Machine-learning estimates, not calculations

film of Ag(111) on YAg(110) by ML-estimated r2SCAN+rVV10 => ideal work of separation (W_sep) 2.27 J m⁻²
P4/nmm CaHI(001) on P63/mmc CuScO2(11-20) by ML-estimated r2SCAN+rVV10 => ideal work of separation (W_sep) 0.34 J m⁻²